Machine-learning estimates, not calculations

crystal, symmetry, case, theory, result
monoclinic hafnium oxide, "P21/c, No. 14", (Te(O)–W(Hf)) defect complex, estimated HSE06 hybrid DFT, E_bind for Fermi energy at the conduction band edge (positive if bound) 1.41 eV
wurtzite gallium nitride, -, (Na(Ga)–Ti(Ga)) defect complex, ML-predicted HSE06 hybrid DFT, E_bind for (Na(Ga)-Ti(Ga))^- formed from Na(Ga)^2- + Ti(Ga)^+ (positive if bound) 1.24 eV
diamond cubic silicon, -, (Sn(Si)–K(i)) defect complex, ML-estimated HSE06 hybrid DFT, E_bind for neutral defects (positive if bound) 0.1 eV
3C-silicon carbide, "F-43m, No. 216", (B(C)–S(Si)) defect complex, ML-HSE06 hybrid DFT, E_bind for neutral defects (positive if bound) 3.13 eV
θ-alumina, "C2/m, No. 12", (As(Al)–N(O)) defect complex, surrogate HSE06 hybrid DFT, E_bind for Fermi energy at the conduction band edge (positive if bound) -0.86 eV